Output of a DFT surrogate for real and hypothetical materials (not calculations).

tetragonal TiPd6Pb [P4/mmm], (112) facet / ML-RPBE / E_ad of S using RPBE -1.58 eV
orthorhombic Mg2TiGeN4 [Pna2_1] / ML-r2SCAN meta-GGA / ε(0) 10.1
orthorhombic SrICl [Pnma], H_i defect / an ML model of the study of a defect (r2SCAN+rVV10, against HSE06's band edges) (remark: further charges may be stable) / E_form (mid-gap Fermi level, growth conditions favoring the defect) 2.52 eV
Ca3Cu2Zn2Te4 [Pmna], (001) surface, from the bulk band edges / ML-r2SCAN meta-GGA / ionization potential (IP) 3.94 eV
KInO [I4/mmm], at 300 K / ML-r2SCAN meta-GGA / κ_L (isotopically pure) 2.26 W/m·K
Li6Sn8TeF24 [C2/c], (100) surface / ML-r2SCAN meta-GGA / ionization potential (IP) 5.73 eV
tetragonal Cd2SnSiAs4 [I-4] / ML-HSE06 hybrid DFT / high-frequency relative permittivity 11.3
Fm-3m NaBr(100) on I4/mmm Bi2O2Se(103), fit 2 / ML-r2SCAN+rVV10 with HSE06 band edges / valence band offset (NaBr relative to Bi2O2Se) -1.34 eV
triclinic Co3AlO6 [P-1], In_Al defect / ML-r2SCAN with HSE06 band edges (remark: further charges may be stable) / (+/0) donor level above the valence band 0.45 eV
HgBe2ZnS4 [P-4m2], (114) surface / ML-r2SCAN meta-GGA / H adsorption energy (r2SCAN) 1.01 eV
cubic ScCuZnIn [F-43m] / ML-r2SCAN meta-GGA / unscreened plasma frequency 5.61 eV
cubic PdIn2 [Fm-3m], neutral V_In defect, In-rich / ML-r2SCAN meta-GGA / formation enthalpy 1.66 eV